crystal & symmetry & theory & room-temperature resistivity [μΩ-cm] \\
\hline
Cu2SrB2 & C2/m & ML-r²SCAN & 27.8 \\
Cr2BaAs2 & I4/mmm & ML-r²SCAN & 59 \\
BeY8LaSiC22 & Pmm2 & ML-GGA-PBEsol & 16.5 \\
Co5MgAs3 & C2/m & ML-r²SCAN & 95 \\
CuFeGa12La6 & P4/mbm & ML-GGA-PBEsol & 114 \\
Mo16Ni31Ru & Fmm2 & ML-r²SCAN & 59 \\
Ti6Nb2Ni2H4C3 & I4/mmm & ML-r²SCAN & 40.6 \\
Ir3Fe & Pm-3m & ML-PBEsol+SOC & 24.3 \\
Au3Na2Sb5 & Cmc2_1 & ML-r²SCAN & 98 \\
Ga3Si & Pmmn & ML-r²SCAN & 8.7 \\
Ni8Ga6Zr2YSb2 & P-42m & ML-r²SCAN & 37.3 \\
Hf2Ge3Si & Pmma & ML-GGA-PBEsol & 20.8 \\
FeB2 & R-3m & ML-r²SCAN & 37.8 \\
Zn4PdNi & C2/m & ML-GGA-PBEsol & 6.7 \\
RhCuMn2 & I4/mmm & ML-r²SCAN & 19.6 \\
TiSc4N5 & P-43m & ML-r²SCAN & 23.5 \\
Pd12Ca2P7 & P-6 & ML-r²SCAN & 126 \\
Mo5Ta6Hf & P4/mmm & ML-GGA-PBEsol & 17.4 \\
In3Ni5 & P-3 & ML-r²SCAN & 17.5 \\
Zn3InN3 & R3m & ML-r²SCAN & 60 \\
Fe3Ti2 & I4/mmm & ML-r²SCAN & 17.0 \\
Ca3Sc2Ti2PPt5 & Pmm2 & ML-PBEsol+SOC & 71 \\
Ir6Ba4O19 & I23 & ML-r²SCAN & 133 \\
Ti3MgCd2 & Cmmm & ML-r²SCAN & 43.5 \\
RuNi8 & I4/mmm & ML-r²SCAN & 4.9 \\
CaIr3 & P63/mmc & ML-PBEsol+SOC & 80 \\
NbIr4 & I4/m & ML-GGA-PBEsol & 18.2 \\
Gd2Sm3Te6 & C2/m & ML-r²SCAN & 45.2 \\
Pt3Mn & R32 & ML-GGA-PBEsol & 34.2 \\
BiCa & Fm-3m & ML-PBEsol+SOC & 35.9 \\
Au2Zn6AlHfBa3 & P312 & ML-r²SCAN & 70 \\
Ga2Ta & Imm2 & ML-r²SCAN & 27.1 \\